Values estimated by a neural network for known or invented materials (not calculations)

With ML-r2SCAN, we obtain for Zn$_{3}$Sn [#194] an interband ε2 (0.75 eV) of 91.
Calculations on amorphous In$_{2}$O$_{3}$-Ga$_{2}$O$_{3}$-SnO$_{2}$ (molar ratio 50.9:34.3:14.8) with ML-r2SCAN+rVV10 (remark: a learned potential made the glass) yield a mean coordination of the cations of 5.3.
Calculations on Rb2SnTe2 [Immm] with ML-r2SCAN+rVV10 shifted to the HSE06 gap yield an efficiency of an ideal solar cell 0.5 μm thick by direct absorption of 22 %.
Calculations on Rb$_{2}$Ti$_{3}$Ge$_{3}$B$_{2}$O$_{16}$ [#28] with ML-r2SCAN yield a distance to the next valence band of 0.00 eV.
Calculations on V$_{2}$AsSe [#11] with ML-PBEsol yield a volume of 15 Å³/atom.
With ML-r2SCAN, we obtain for Ta12Ag3Ir2PdRh6 [P4/mmm] a cohesive energy with spin-orbit coupling of 6.5 eV/atom.
Calculations on K$_{2}$MgS$_{2}$ [#72] with ML-HSE06 yield an electronic polarisability of 13 Å³ per formula unit.
Calculations on a (110) slab of MgHg$_{2}$CdS$_{4}$ [#121] (from the bulk band edges) with ML-r2SCAN+rVV10 yield an electron affinity of 5.1 eV.
With ML-r2SCAN, we obtain for TiSn$_{2}$ [#225] a highest phonon frequency of 235 cm-1.
With ML-r2SCAN, we obtain for Ca4Ag5Zn2 [P2/m] a reflectance (633 nm) of 71 %.
With ML-r2SCAN shifted to the HSE06 gap, we obtain for Mn2HgGeSe2S2 [Fmm2] an efficiency of an ideal solar cell 0.5 μm thick by direct absorption of 27 %.
Calculations on Se$_{3}$Ni$_{3}$Al [#166] with ML-r2SCAN yield an elastic constant (C33) of 120 GPa.